Machine-learning estimates, not calculations

SrTl(111) [Pm-3m]/MoO2(010) [P21/c] was studied in ML-r2SCAN+rVV10, where its work of separation equals 1.91 J/m².
Within ML-r2SCAN+rVV10, ZrS(001) [P4/nmm]/HfZrO4(001) [P21] [ferroelectric hafnia (100)] (remark: this method failed a lab check: work of separation) is found to have a work of separation of 1.87 J/m².
ZrGeTe4(010) [Cmc21]/BaSrTi2O6(100) [I4mm] [perovskite (110)] was studied in ML-r2SCAN+rVV10, where its work of separation equals 0.32 J/m².
Within ML-r2SCAN+rVV10, Ti5Si4(001) [P41212]/Mo3Si(110) [Pm-3n] is found to have a work of separation of 4.76 J/m².